Estimates only: a machine-learned model predicted what each named method would give, and no value below is a calculation or measurement. Some random noise has been added.

The surrogate r2SCAN+rVV10 work of separation for the Ag(111)/LaAlO3(10-14) interface with a sheet density of 2.5e14 N atoms per cm² (remark: this method failed a lab check: a work of adhesion's change between two substrates) is 1.54 J m-2.
In the case of Pd-terminated PdCoO2(0001) covered first with S impurities at 2.1e14 cm⁻² and then with Au(111) (remark: this method has passed no lab check, and failed one on pairs that react), the relaxed separation work (lower of the values for leaving the impurity on the film or on the substrate) from surrogate r2SCAN+rVV10 is 2.1 J m-2.
The entry for WSi2(001) covered first with Si at 4.1 atoms per nm² and then with K(110) (remark: not checked against measurements) records the surrogate r2SCAN meta-GGA work of separation as 1.10 J m-2.
Question: For a layer of W(110) on a substrate of La2SiO5(-101) with 6.2e14 H atoms per square centimetre sandwiched between them (remark: this method failed a lab check: a work of adhesion's change between two substrates), what is the work of adhesion (energy per area to part the interface into relaxed surfaces, leaving the impurity where the energy is lower) in surrogate r2SCAN+rVV10? Answer: 1.0 J m-2.
Question: For Pt(111)/Ni2B(101) with an amount of C equivalent to 1/3 ML between film and substrate (remark: not checked against measurements), what is the interfacial work of separation (both surfaces relaxed, impurity retained by the one that binds it more strongly) in surrogate r2SCAN meta-GGA? Answer: 2.9 J m-2.
Note on Nb(110) deposited over 8.4e14 O atoms per square centimetre on YF3(010) (remark: not checked against measurements): work of separation (relaxed separated slabs minus the joined interface, per unit area, with the impurity on its preferred side) with surrogate r2SCAN meta-GGA is 0.5 J m-2.
When Mo(110) deposited over 5.0 atoms of B per square nanometre on Si-terminated CoSi(111) (remark: not checked against measurements) is treated with surrogate r2SCAN meta-GGA, the work of separation after relaxation is about 3.83 J m-2.
The relaxed film-substrate work of separation for an interface holding 12.3 atoms of Cr per square nanometre between Ru(0001) and Sr-terminated SrSnO3(010) (remark: not checked against measurements), according to surrogate r2SCAN meta-GGA, is 1.6 J m-2.
Result for the interface between Rh(111) and LaAlO3(10-14) containing 7.4 S atoms per square nanometre (remark: this method failed a lab check: a work of adhesion's change between two substrates), surrogate r2SCAN+rVV10 level, interfacial work of separation: 0.5 J m-2.
The relaxed interfacial work of separation that surrogate r2SCAN+rVV10 assigns to the Re(0001)/MoSi2(001) stack with 11.2 atoms/nm² of Cl between the layers (remark: this method has passed no lab check, and failed one on pairs that react) is 1.3 J m-2.
Modelling the Ti(0001)/CaF2(111) interface after the addition of a sheet density of 1.1e15 Si atoms per cm² (remark: this method failed a lab check: a work of adhesion's change between two substrates) with surrogate r2SCAN+rVV10, one finds that the separation energy per unit area (after relaxation, impurity kept on the side that minimizes the energy) is 0.39 J m-2.
